* orthorhombic C11H10Sr4O (space group Aea2): ML-r2SCAN+rVV10 shifted to the HSE06 gap long-wavelength refractive-index anisotropy 0.134
* C10H10Br8Nb2Sn (space group P-1): ML-r2SCAN+rVV10 shifted to the HSE06 gap long-wavelength refractive-index anisotropy 0.126
* monoclinic C4H14Br6N2Ag (space group P21/c): ML-r2SCAN+rVV10 shifted to the HSE06 gap long-wavelength refractive-index anisotropy 0.135
* triclinic KCu2RuBr8 (space group P-1): ML-r2SCAN+rVV10 shifted to the HSE06 gap long-wavelength refractive-index anisotropy 0.90
* monoclinic NaNpI5 (space group C2/c): ML-r2SCAN+rVV10 shifted to the HSE06 gap long-wavelength refractive-index anisotropy 0.096
* monoclinic Li4PbMnO6 (space group C2): ML-r2SCAN+U shifted to the HSE06 gap long-wavelength refractive-index anisotropy 0.110
* trigonal Yb2Hf(PO4)2 (space group P-3): ML-r2SCAN shifted to the HSE06 gap long-wavelength refractive-index anisotropy 0.0204
* orthorhombic Rb2Ge(OH)6 (space group Pccm): ML-r2SCAN shifted to the HSE06 gap long-wavelength refractive-index anisotropy 0.0117
* trigonal TmFe(AsO4)2 (space group P-3m1): ML-r2SCAN+U shifted to the HSE06 gap long-wavelength refractive-index anisotropy 0.045
* tetragonal K2TlCd2F7 (space group I4/mmm): ML-r2SCAN shifted to the HSE06 gap long-wavelength refractive-index anisotropy 0.0031
* TlMgIrCl6 (space group Ima2): ML-r2SCAN+U shifted to the HSE06 gap long-wavelength refractive-index anisotropy 0.031
* rhombohedral RbPaP2 (space group R-3m): ML-r2SCAN+rVV10 shifted to the HSE06 gap long-wavelength refractive-index anisotropy 0.59
* monoclinic Lu11Y5O24 (space group C2): ML-r2SCAN shifted to the HSE06 gap long-wavelength refractive-index anisotropy 0.0013
* orthorhombic K2RbNb3As6O24 (space group Cmcm): ML-r2SCAN shifted to the HSE06 gap long-wavelength refractive-index anisotropy 0.028
* BaScCrO4 (space group Pnma): ML-r2SCAN+U shifted to the HSE06 gap long-wavelength refractive-index anisotropy 0.041
* triclinic Sr3Hf2Si2O11 (space group P-1): ML-r2SCAN shifted to the HSE06 gap long-wavelength refractive-index anisotropy 0.036